Machine-learning estimates, not calculations

wurtzite ZnO (space group P63mc), Lu_Zn-N_O pair; ML-estimated HSE06; binding energy (positive if they attract) (between neutral defects): 1.81 eV
monoclinic HfO2 (space group P21/c), manganese interstitial beside aluminum on the hafnium site; estimated HSE06; fixed-charge binding energy (q = -1): 0.75 eV
cubic GaP, Te on P's site next to interstitial K; surrogate HSE06; equilibrium binding energy at the valence band's top: -0.34 eV
MgO (space group Fm-3m), Ti at a site normally held by Mg in the first coordination shell of Mn at an interstitial site; ML-estimated HSE06; binding energy of the neutral pair: 0.73 eV
fluorite CeO2, Ta on Ce's site next to W on Ce's site; ML-HSE06; binding energy of the pair in charge state +2: 0.28 eV
zinc-blende ZnS, 1NN complex of one Li atom in an interstitial position with Cl substituting for S; ML-predicted HSE06; binding energy for E_F pinned at the conduction band's bottom: 0.89 eV
monoclinic ZrO2, Al on Zr's site next to P on Zr's site; estimated HSE06; binding energy (positive if they attract) (Al_Zr(-1) + P_Zr(-1) → Al_Zr–P_Zr(-2)): 0.28 eV
cubic Y2O3 (space group Ia-3), Sn on Y's site next to a vacancy of O; ML-estimated HSE06; defect-pair binding energy for Sn_Y(+1) + v_O(0) → Sn_Y–v_O(+1): 1.46 eV
β-Si3N4, substitutional C on the Si site immediately neighbouring C on the Si sublattice; ML-HSE06; binding energy at E_F = mid-gap: 0.48 eV
zinc-blende GaSb, Ta_Ga substitutional defect and the Al_Ga substitutional defect on neighbouring sites; ML-estimated HSE06; neutral-state association energy: 0.02 eV
α-quartz SiO2, K on Si's site next to Te on O's site; ML-HSE06; complex binding energy, K_Si(-3) + Te_O(0) → K_Si–Te_O(-3): 1.51 eV
fluorite CaF2, single Ba atom replacing Ca next to the Be_Ca substitutional defect; ML-HSE06; association energy for Ba_Ca(0) + Be_Ca(-2) → Ba_Ca–Be_Ca(-2): 0.52 eV
bulk 2H-WSe2, H interstitial next to the Ti-on-W substitution; ML-predicted HSE06; binding energy of the 0 complex: 0.65 eV
bixbyite In2O3, I_O-F_i pair; ML-HSE06; binding energy (Fermi level at the conduction band's bottom): 0.78 eV
cuprite (Cu2O), Lu_Cu-Mo_Cu pair; ML-HSE06; binding energy in the neutral charge state: -0.03 eV
quartz-type GeO2, substitutional C on the O site next to Si at a site normally held by Ge; ML-HSE06; defect-pair binding energy for C_O(+1) + Si_Ge(0) → C_O–Si_Ge(+1): 0.22 eV
rutile (TiO2), first-neighbour pair formed by the H interstitial and one Si atom in place of a host Ti atom; ML-predicted HSE06; energy gain upon Si_Ti(0) + H_i(+1) → Si_Ti–H_i(+1): 0.17 eV
zinc-blende GaAs, complex of tungsten replacing a gallium atom and an arsenic atom at an interstitial site; ML-predicted HSE06; binding energy (positive if they attract) (W_Ga(+1) + As_i(-1) → W_Ga–As_i(0)): 1.54 eV
theta-Al2O3 (space group C2/m), nearest-neighbor pair of a Lu_Al substitution and I replacing an O atom; ML-estimated HSE06; binding energy (positive if they attract) (I_O(+2) + Lu_Al(+1) → I_O–Lu_Al(+3)): 0.59 eV
4H-SiC (space group P63mc), P substituting for C adjacent to F occupying one Si site; ML-HSE06; charge-conserving binding energy for F_Si(+1) + P_C(+1) → F_Si–P_C(+2): 1.18 eV
bulk 2H-WS2, F_i interstitial next to a tungsten atom at an interstitial site; surrogate HSE06; binding energy (positive if they attract) (between neutral defects): 1.79 eV
orthorhombic Si2N2O, nearest-neighbour configuration of Al at a site normally held by Si and the W-on-Si substitution; surrogate HSE06; energy gain upon Al_Si(-1) + W_Si(0) → Al_Si–W_Si(-1): 0.11 eV
InGaZnO4 (space group P2/m), Al_Zn substitution paired with potassium replacing a gallium atom, an ordered alloy; ML-estimated HSE06; neutral-state association energy: 2.54 eV
w-AlN, As_N substitutional defect in the first coordination shell of Ti occupying one Al site; estimated HSE06; defect-pair binding energy for As_N(0) + Ti_Al(+1) → As_N–Ti_Al(+1): 0.47 eV
Hf0.5Zr0.5O2 in hafnia's polar orthorhombic form, with Hf and Zr in alternate (001) planes, Se on O's site next to interstitial O; ML-estimated HSE06; binding energy (positive if they attract) (between neutral defects): 1.23 eV
hexagonal La2O3 (space group P-3m1), B replacing a La atom next to a H atom at an interstitial site; ML-estimated HSE06; pair binding energy (B_La(0) + H_i(-1) → B_La–H_i(-1)): 0.93 eV
bixbyite Sc2O3, Mn at an interstitial site immediately neighbouring the Al-on-Sc substitution; ML-estimated HSE06; pair binding energy at total charge 0: 0.53 eV
2H-MoS2 (space group P63/mmc), C_Mo-Mn_i complex; surrogate HSE06; binding energy (positive if they attract) (between neutral defects): 3.3 eV
wurtzite GaN, La at a site normally held by Ga adjacent to interstitial Be; surrogate HSE06; complex binding energy, La_Ga(0) + Be_i(+2) + 2 e⁻ → La_Ga–Be_i(0): 0.44 eV
zircon, ZrSiO4, Sr replacing a Si atom paired with a F interstitial; surrogate HSE06; binding energy (positive if they attract) (between neutral defects): 1.77 eV
cubic diamond (C), complex of a Ga_C substitution and tellurium at a carbon site; estimated HSE06; binding energy for E_F pinned at the conduction band's bottom: -0.05 eV
cubic AlAs, Co_i defect paired with a single Cu interstitial at nearest-neighbour distance; ML-HSE06; energy gain upon Co_i(+1) + Cu_i(+1) → Co_i–Cu_i(+2): -0.15 eV